Estimated by a model fitted to DFT

Task: estimate the surrogate HSE06 result for Nb on Hf's site next to Nb on Hf's site in monoclinic HfO2 (space group P21/c).
Answer: pair binding energy for Fermi level at the host's own trapped hole's level (positive means attraction) -0.13 eV

Task: estimate the ML-estimated HSE06 result for the tellurium-zirconium pair (Te_O–Zr_In) in bixbyite indium sesquioxide (remark: shallow levels aren't counted).
Answer: transition level ε(+5/+7) measured from the VBM 0.41 eV

Q: What does ML-estimated r²SCAN give for migration of the Cu_C–V_C pair in 3C-carborundum (charge state +1)?
A: The migration barrier is 4.87 eV.

Task: estimate the ML-predicted HSE06 result for the hafnium-sulfur pair (Hf_B–S_N) in cubic boron nitride.
Answer: pair binding energy for Hf_B⁻¹ + S_N⁺¹ -> (Hf_B-S_N)⁰ (positive means attraction) 1.5 eV

Task: estimate the ML-predicted HSE06 result for interstitial Cl next to interstitial Cr in CuAu-I ordered InGaAs2 (space group P-4m2) (an ordered alloy).
Answer: pair binding energy for Clᵢ⁻¹ + Crᵢ⁺¹ -> (Clᵢ-Crᵢ)⁰ (positive means attraction) 0.76 eV

Q: What does ML-HSE06 give for Br on Se's site next to Cu on Zn's site in zinc-blende ZnSe (space group F-43m)?
A: The pair binding energy for Br_Se⁺¹ + Cu_Zn⁰ -> (Br_Se-Cu_Zn)⁺¹ (positive means attraction) is 0.28 eV.

Task: estimate the ML-estimated HSE06 result for the sodium-tantalum pair (Na_Hf–Ta_Hf) in ordered Hf₀.₅Zr₀.₅O₂ (space group Pc, no. 7) (an ordered alloy) (remark: shallow levels aren't counted).
Answer: transition level ε(−4/−3) measured from the VBM 5.48 eV

Q: What does ML-estimated HSE06 give for I on O's site next to interstitial H in monoclinic ZrO2 (space group P21/c)?
A: The pair binding energy for neutral pair from neutral constituents (positive means attraction) is 2.43 eV.

Task: estimate the ML-estimated HSE06 result for interstitial carbon (Cᵢ) diffusion in α-quartz silicon(IV) oxide (charge state +2).
Answer: migration barrier 1.95 eV

Task: estimate the ML-HSE06 result for Ca on Al's site next to interstitial K in wurtzite AlN (space group P63mc) (remark: shallow levels aren't counted).
Answer: transition level ε(0/+1) measured from the VBM 0.68 eV

Task: estimate the estimated r²SCAN result for interstitial cobalt (Coᵢ) diffusion in α-quartz germanium oxide (charge state +1).
Answer: migration barrier 0.3 eV

Q: What does ML-HSE06 give for the gallium-palladium pair (Ga_Si–Pd_Si) in zincblende Si₀.₅Ge₀.₅ (an ordered alloy)?
A: The pair binding energy for EF at the VBM (positive means attraction) is 0.29 eV.

Q: What does estimated HSE06 give for the arsenic-sodium pair (As_O–Naᵢ) in rutile tin(IV) oxide?
A: The pair binding energy for As_O⁺³ + Naᵢ⁺¹ -> (As_O-Naᵢ)⁺⁴ (positive means attraction) is -0.68 eV.

Q: What does ML-predicted HSE06 give for the hafnium-molybdenum pair (Hf_Zn–Mo_Zn) in zincblende zinc(II) sulfide?
A: The pair binding energy for Hf_Zn⁰ + Mo_Zn⁰ -> (Hf_Zn-Mo_Zn)⁰ (positive means attraction) is 0.58 eV.

Q: What does ML-predicted HSE06 give for the indium-vacancy pair (In_Si–V_Si) in hafnium(IV) silicate (HfSiO₄) (space group I4₁/amd, no. 141)?
A: The pair binding energy for In_Si⁻¹ + V_Si⁻¹ -> (In_Si-V_Si)⁻² (positive means attraction) is 0.23 eV.

Task: estimate the ML-estimated HSE06 result for the aluminum-lithium pair (Al_Ga–Liᵢ) in cubic gallium monoarsenide.
Answer: pair binding energy for Al_Ga⁰ + Liᵢ⁺¹ -> (Al_Ga-Liᵢ)⁺¹ (positive means attraction) -0.06 eV